Learned estimates of DFT results:

Within ML-HSE06, Sr$_3$Nb$_6$Si$_4$O$_{26}$ (P$\bar{6}$2m, hexagonal) is found to have an electronic permittivity of 3.92.
Within ML-r2SCAN+rVV10, amorphous Si$_{0.66}$K$_{0.2}$B$_{0.14}$O$_{1.63}$ (remark: a learned potential made the glass) is found to have a formation energy of -2.83 eV/atom.
Within ML-r2SCAN, Fe$_5$Ge$_6$B$_6$C$_5$ (C2/m, monoclinic) is found to have a predicted band gap of 0.00 eV.
the (123) Y$_6$Rh$_2$Au surface (Immm, orthorhombic) was studied in ML-r2SCAN, where its surface energy equals 1.12 J/m2.
Si–La–P–O glass (30.7 at.% Si, 1.3 at.% La, 1.3 at.% P and 66.7 at.% O) was studied in ML-r2SCAN+rVV10 (remark: a learned potential made the glass), where its formation energy equals -2.98 eV/atom.
Within ML-r2SCAN, IrCu$_3$ (Pm$\bar{3}$m, cubic) is found to have a predicted band gap of 0.00 eV.
Within ML-r2SCAN+rVV10, amorphous Mg$_{0.56}$Se$_{0.32}$Ga$_{0.12}$ (remark: a learned potential made the glass) is found to have a Young's modulus of 50.6 GPa.
The (10-11) surface of Ge2Ir3Si (R-3m) was studied in ML-r2SCAN, where its adsorption energy of S by r2SCAN equals -0.96 eV.
HfPd$_5$Hg$_2$ (Immm, orthorhombic) was studied in ML-r2SCAN, where its predicted band gap equals 0.00 eV.
amorphous Cr56Zn44 oxide was studied in ML-r2SCAN+rVV10 (remark: a learned potential made the glass), where its Young's modulus equals 58 GPa.
the interface of GaAs$_{1-x}$Sb$_x$ (x = 0.6875) with Si, (001) orientation, at the in-plane lattice constant of InAs$_{0.6875}$P$_{0.3125}$ was studied in ML-HSE06 with spin–orbit coupling (remark: this method failed a lab check), where its electron barrier from the first layer into the second equals -0.63 eV.
Within ML-r2SCAN+rVV10, the Sb_Zn + Zn_Sb antisite pair in La$_6$ZnSb$_2$ (P$\bar{6}$2m, hexagonal) (charge: 0) is found to have an energy to exchange two nearby atoms of 0.59 eV.
Within ML-r2SCAN, MnMo2WC2 (Pc) is found to have a bulk modulus of 263 GPa.
Within ML-r2SCAN, MnAuSi2 (P21) is found to have a bulk modulus of 126 GPa.
Within ML-r2SCAN, Mn$_2$TiO$_6$ (P3, trigonal) is found to have a shear modulus of 121 GPa.
Within ML-r2SCAN, Th$_2$ZrNbSb$_2$ (P$\bar{4}$m2, tetragonal) is found to have a plasma frequency of 3.35 eV.
the interface of β-(Al$_x$Ga$_{1-x}$)$_2$O$_3$ (x = 0.375) with β-Al$_x$In$_{1-x}$GaO$_3$ (x = 0.5), ($\bar{2}$01) orientation, at the in-plane lattice constant of β-Ga$_2$O$_3$ was studied in an ML model of a dielectric-dependent hybrid with spin–orbit coupling (remark: this method failed a lab check), where its hole barrier from the first layer into the second equals -0.51 eV.
Interstitial Ga in Ag2InGaS2Se2 (C2/c) was studied in an ML model of the study of a defect (r2SCAN+rVV10, against HSE06's band edges) (remark: further charges may be stable), where its defect's formation energy in mid-gap, under the growth that favours it equals 2.18 eV.
Within ML-r2SCAN, CaRhSi$_3$ (P$\bar{1}$, triclinic) is found to have an energy of formation of -0.61 eV/atom.
Ba$_2$Pd$_3$O$_8$ (R$\bar{3}$m, rhombohedral) was studied in ML-r2SCAN, where its predicted band gap equals 0.74 eV.
chalcopyrite BeGeAs$_2$ (at 300 K) was studied in ML-r2SCAN+rVV10, where its isotopically pure lattice thermal conductivity equals 55 W/(m K).
Within ML-r2SCAN, amorphous H40Ge22B38 at 1.766 g/cm³ (remark: a learned potential made the glass) is found to have a static dielectric constant of 10.4.
tetragonal Bi$_2$OS$_2$(001)/half-Heusler TmNiSb(110) was studied in ML-r2SCAN+rVV10 with HSE06 band edges (remark: 4f levels left out), where its valence offset (film less substrate) equals -1.17 eV.
rhombohedral RbErO$_2$(10$\bar{1}$4) covered by orthorhombic BaTiO$_3$(010) was studied in ML-r2SCAN+rVV10 (remark: this method failed a lab check), where its work of separation equals 0.83 J/m².
Within ML-r2SCAN+rVV10, SnC$_5$ (P4/nbm, tetragonal) is found to have an energy of formation of 0.26 eV/atom.
Within ML-r2SCAN+rVV10 with HSE06 band edges, Fm-3m Li2Te(111) on P63/mmc MoTe2(0001), fit 2 is found to have a valence offset (film less substrate) of 0.35 eV.
Within ML-r2SCAN+rVV10, amorphous Zn$_{0.64}$Sn$_{0.2}$Bi$_{0.16}$O$_{1.28}$ (remark: a learned potential made the glass) is found to have a formation energy of -1.59 eV/atom.
Ge–Na–O glass (27.9 at.% Ge, 10.9 at.% Na and 61.2 at.% O) was studied in ML-r2SCAN with HSE06's shift (remark: a learned potential made the glass; this method failed a lab check), where its predicted Tauc gap equals 4.14 eV.
Within ML-r2SCAN with HSE06's shift, amorphous Ge$_{0.7}$Sc$_{0.3}$O$_{1.85}$ (remark: a learned potential made the glass; this method failed a lab check) is found to have a predicted Tauc gap of 4.77 eV.
C$_{15}$H$_{14}$N$_4$S$_6$ (P$\bar{1}$, triclinic) was studied in ML-HSE06, where its predicted band gap equals 1.90 eV.
potassium tetrachloroborate (P$\bar{4}$2c, tetragonal) was studied in ML-r2SCAN+rVV10, where its hole mass equals 4.1 m_e.
Within ML-HSE06, FeIn$_2$GaAlO$_6$N (P6$_3$mc, hexagonal) is found to have a predicted band gap of 2.74 eV.